Al0.625Ga0.375As0.8125P0.1875/In0.3125Ga0.6875As0.25P0.75 on InP(001)
functional: ML-HSE06 with spin–orbit coupling
remark: this method failed a lab check
VBM of the first layer relative to the second layer: -0.11 eV

Al6Zn3Te2Se12 (#12)
functional: ML-r2SCAN+rVV10
mean κ_lat at 300 K with no phonon–isotope scattering (r2SCAN phonon BTE): 3.4 W m⁻¹ K⁻¹